# Approximate values from a learned model (not simulated directly)

Compound	Symmetry	System	Theory	Remark	Result
orthorhombic LaBO3(101)/orthorhombic SrBi2Ta2O9(100) junction	-	-	ML-r²SCAN+rVV10 with HSE06 band edges	-	hole barrier from LaBO3 into SrBi2Ta2O9 0.1 eV
melt-quenched amorphous Si0.49Y0.27B0.24O1.75	-	-	ML-r²SCAN+rVV10	a learned potential made the glass	energy of formation -3.1 eV atom⁻¹
triclinic Co2F3O2	P-1, #2	-	ML-r²SCAN+U	without LO-TO splitting	highest Γ-point phonon frequency 990 cm^-1
tetragonal O24Ra7SrTi8	I4mm, #107	Ra vacancy hopping, ion charge: 2, path: the easiest	ML-HSE06 on a learned potential's paths	-	Em 4.1 eV
rhombohedral AsF6Li	R-3, #148	W_As center	ML-HSE06 hybrid DFT	further charges may be stable	acceptor level (1-/0) above Ev 7.3 eV
cubic IrMnTi2	Fm-3m, #225	(100)-oriented surface	ML-r2SCAN meta-GGA	-	work function Φ 3.7 eV
orthorhombic InLiS2	Pnnm, #58	(031)-oriented surface	ML-r2SCAN meta-GGA	-	surface energy 0.5 J m-2
NbC(100)–1L-MoSe2 interface	-	-	ML-r²SCAN+rVV10 with HSE06 band edges	this method failed a lab check	Ec − EF at the interface 0.3 eV
cubic TlBr(110)/tetragonal AgTcO4(112) junction	-	-	ML-r²SCAN+rVV10 with HSE06 band edges	-	hole barrier from TlBr into AgTcO4 1.3 eV
Zr5VC3	P31m	-	ML-r2SCAN meta-GGA	-	K0 140 GPa
Zn0.1875Cd0.8125Se/In0.0625Al0.5Ga0.4375Sb on Zn0.5Cd0.5Se(001)	-	-	ML-HSE06 + SOC	this method failed a lab check	electron barrier from Zn0.1875Cd0.8125Se into In0.0625Al0.5Ga0.4375Sb 0.9 eV
amorphous Al43Si37Sr20 oxynitride with 18% N	-	-	ML-r2SCAN meta-GGA	a learned potential made the glass	ΔEf -2.7 eV atom⁻¹